These calculated values have been blurred a little, so none is exact

formula	space group	case	theory	remark	result
cubic ZnSe	-	empty Zn lattice site and an empty Se lattice site on neighbouring sites	approximate HSE06	-	transition level for 0/-2 relative to the VBM 2.06 eV
α-quartz SiO2	-	substitutional Ga on the Si site and B at a site normally held by Si side by side	approximate HSE06	-	(-1/-2) level measured from the valence band maximum 3.48 eV
h-BN	-	1NN complex of the B_N substitutional defect with a single Al atom replacing B	approximate HSE06	-	-1/-2 level, VBM-referenced 4.71 eV
wurtzite GaN	-	Ca_Ga-V_Ga complex	approximate HSE06	Ca_Ga–v_Ga(+2) can rearrange into a lower defect; the host may rearrange around Ca_Ga–v_Ga(+2); Ca_Ga–v_Ga(+1) can rearrange into a lower defect; the host may rearrange around Ca_Ga–v_Ga(+1); Ca_Ga–v_Ga can rearrange into a lower defect	+2/+1 level, VBM-referenced 1.13 eV
rutile GeO2	-	vacancy left by a missing Ge atom and one Sb atom in place of a host Ge atom side by side	approximate HSE06	-	transition level for -2/-3 relative to the VBM 2.3 eV
wurtzite AlN	-	vacant Al site adjacent to a vacancy left by a missing N atom	approximate HSE06	-	ε(-1/-2) − E_V 2.07 eV
HfO2	Pca21	C substituting for O beside a C atom occupying an O site	approximate HSE06	a level of C_O–C_O may be missing	ε(-1/-2) above the valence band maximum 3.96 eV
Hf0.5Zr0.5O2 in hafnia's polar orthorhombic form, with Hf and Zr in alternate (001) planes	-	La on Hf's site next to W on Hf's site	approximate HSE06	some electrons of La_Hf–W_Hf(-4) may be the host's own; some electrons of La_Hf–W_Hf(-5) may be the host's own; La_Hf–W_Hf(-5) may not be converged	-4/-5 thermodynamic level (from VBM) 5.12 eV
α-Al2O3	R-3c	nearest-neighbour pair of substitutional Hf on the Al site and a single F atom replacing O	approximate HSE06	-	transition level above valence band (+1/0) 6.71 eV
zinc-blende GaAs	-	Te on the As sublattice paired with the As_Ga substitutional defect at nearest-neighbour distance	approximate HSE06	-	thermodynamic +1/0 level above the valence band 1.59 eV
hafnon, HfSiO4	-	N at an O site beside N at an O site	approximate HSE06	-	E(0/-2) − E_VBM 3.33 eV
monoclinic ZrO2	P21/c	Mg on Zr's site next to Mg on Zr's site	approximate HSE06	the host may rearrange around Mg_Zr–Mg_Zr(-1)	E(-1/-2) − E_VBM 1.87 eV
4H-SiC	-	complex of a vanadium substitutional on silicon and an arsenic substitutional on silicon	approximate HSE06	-	transition level above valence band (+2/+1) 0.42 eV
zinc-blende SiGe	-	nearest-neighbour pair of a vacant Ge site and the Si vacancy, an ordered alloy	approximate HSE06	v_Ge–v_Si can rearrange into a lower defect	location of ε(-1/-2) above the valence band edge 0.9 eV
rhombohedral perovskite LaAlO3	-	substitutional magnesium on the aluminum sublattice next to a Sr_La substitution	approximate HSE06	the host may rearrange around Mg_Al–Sr_La(+2); the host may rearrange around Mg_Al–Sr_La(+1)	thermodynamic +2/+1 level above the valence band 0.08 eV
ZrSiO4	I41/amd	complex of fluorine substituting for oxygen and a missing oxygen atom	approximate HSE06	-	thermodynamic +1/-1 level above the valence band 5.47 eV